V6CrMn in Amm2, (131) surface by an ML model of the study of adsorption in HSE06+D4 (starting from r2SCAN's structures) => adsorption energy of H by HSE06+D4 -1.23 eV
InAl(ScO3)2 (10-14) in R-3 by ML-RPBE => adsorption energy of HCOO by RPBE -0.62 eV
Ni2CSb (010) in Pbca by an ML model of the study of adsorption in HSE06 (starting from r2SCAN's structures) => adsorption energy of OH by HSE06 0.34 eV
ZrTaZn4Ag2 in P4/mmm, (103) surface by ML-r2SCAN => adsorption energy of O by r2SCAN -2.34 eV
Cu5V2O10 (001) in P2_1/c by ML-r2SCAN => adsorption energy of NH3 by r2SCAN -1.12 eV
CoGa4N3 (10-10) in P6_3/mmc by ML-RPBE => adsorption energy of H by RPBE -0.40 eV
In6Co2N (10-4) in P2_1/c by ML-r2SCAN => adsorption energy of O by r2SCAN 0.01 eV
Ba6Pd (101) in Pnma by ML-r2SCAN => adsorption energy of H by r2SCAN -0.76 eV
Ti5Hf3 in P4/mmm, (001) surface by ML-r2SCAN => adsorption energy of F by r2SCAN -2.77 eV
Pt2Ru3S12 (010) in Cmm2 by ML-RPBE => adsorption energy of O by RPBE 1.42 eV
MgIn4Sn (0001) in P-6m2 by an ML model of the study of adsorption in HSE06 (starting from r2SCAN's structures) => adsorption energy of O by HSE06 0.28 eV
NiAg2Mg2 (01-1) in P-1 by ML-RPBE => adsorption energy of H by RPBE -0.32 eV
La2NiCuSi4 (001) in Amm2 by ML-r2SCAN => adsorption energy of H by r2SCAN -0.53 eV
SrPd5Hg2 in I4/mmm, (001) surface by an ML model of the study of adsorption in HSE06+D4 (starting from r2SCAN's structures) => adsorption energy of COOH by HSE06+D4 -1.14 eV
TiVRh2 (221) in Cmcm by ML-RPBE => adsorption energy of H by RPBE -0.77 eV
HfCu2Sb2 (001) in Cmcm by ML-RPBE => adsorption energy of H by RPBE -0.15 eV